Predictions of a model fitted to DFT for possibly hypothetical materials (not simulated directly):

We ran ML-r2SCAN+rVV10 with HSE06 band edges on the Pd(001)–MgF2(101) interface and found that its n-SBH is 3.79 eV. We ran ML-r2SCAN+rVV10 with HSE06 band edges on the Ru(0001)–LaOCl(001) interface and found that its n-SBH is 1.78 eV. We ran ML-r2SCAN+rVV10 with HSE06 band edges on the Rh(111)–YTaO4(−111) interface and found that its n-SBH is 2.27 eV. We ran ML-r2SCAN+rVV10 with HSE06 band edges on the V(110)–Nb2O5(111) interface and found that its n-SBH is 0.27 eV. When the Sn(100)–quartz-structured GeO2(0001) interface is calculated with ML-r2SCAN+rVV10 with HSE06 band edges, the n-SBH is 0.28 eV. We ran ML-r2SCAN+rVV10 with HSE06 band edges on the CuPd(110)–LiTaO3(11−20) interface and found that its n-SBH is 1.70 eV. We ran ML-r2SCAN+rVV10 with HSE06 band edges on the Ir(001)–CaO(001) interface and found that its n-SBH is 2.95 eV. We ran ML-r2SCAN+rVV10 with HSE06 band edges on the Sb(0001)–Li2O(111) interface and found that its n-SBH is 5.43 eV. When the Zn(0001)–CaWO4(112) interface is calculated with ML-r2SCAN+rVV10 with HSE06 band edges, the n-SBH is 1.18 eV. When Sr(111) on K-ended KMgF3(001) (cubic perovskite structure) is calculated with ML-r2SCAN+rVV10 with HSE06 band edges, the n-SBH is 2.09 eV. When the NiAl(110)–K-ended KMgF3(001) interface is calculated with ML-r2SCAN+rVV10 with HSE06 band edges, the n-SBH is 4.35 eV. We ran ML-r2SCAN+rVV10 with HSE06 band edges on CuAu(101) on Nb2O5(111) (B-type pentoxide structure) and found that its n-SBH is 0.66 eV.